Machine-learning estimates for materials that may not exist

orthorhombic PtGe2 (110) on orthorhombic PdF4 (010) / ML-r2SCAN+rVV10 with HSE06 band edges (remark: this method failed a lab check) / Ec − EF at the interface 0.77 eV
Mg2Al2SiSnPt2 [Amm2] / ML-r²SCAN / compression modulus 107 GPa
film of hexagonal ZnO (11-20) on hexagonal Ru (10-10), lattice match 4 / ML-r2SCAN+rVV10 (remark: this method failed a lab check) / work of separation (WoS) 2.36 J/m2
Ba3PF3 [Pmma] / ML-r²SCAN / effective hole mass 1.15 m0
MgZn2PF3 [P4/mmm], (001) surface / ML-r²SCAN / surface energy 0.48 J/m2
Te79Se21 glass / an ML model of a learned potential / ρ 5.59 g cm⁻³
Na2ZrS3 [C2/m] / ML-r2SCAN+rVV10 / shear modulus G 32.8 GPa
(Mo,Yb)Ox-inserted amorphous SiO2/HfO2 (inserted cations: 50% Mo, 50% Yb) / ML-r²SCAN (remark: a learned potential made the glass; this method failed a lab check; the HfO2 is largely crystalline) / threshold voltage shift ΔVth -0.122 V
LiNbB2O6 [Pmn21] / ML-HSE06, on the structure from PBE0 / ε∞ (HSE06) 3.33
Os3Ba on amorphous ZrO2 / ML-r²SCAN (remark: a learned potential made the glass) / unrelaxed interfacial separation energy per unit area 2.00 J/m2
film of orthorhombic CaCl2 (010) on tetragonal Cu2ZnSiTe4 (001) / ML-r2SCAN+rVV10 (remark: this method failed a lab check) / work of separation (WoS) 0.26 J/m2
Ru2NbSi [P4/mmm] / ML-r²SCAN / formation energy per atom -0.52 eV atom⁻¹
CaMn2Co5 (103) surface [P4/nmm] / ML-RPBE / RPBE adsorption energy of N -1.04 eV
C10H10Se8 [P-1] / ML-r2SCAN+rVV10 / predicted band-gap energy 1.27 eV
Ba2MnCu6Tc5O20 [P4212] / ML-HSE06 / ion-clamped dielectric constant 8.0
KBeCrS3 [Cmcm] / ML-HSE06 / ion-clamped dielectric constant 5.39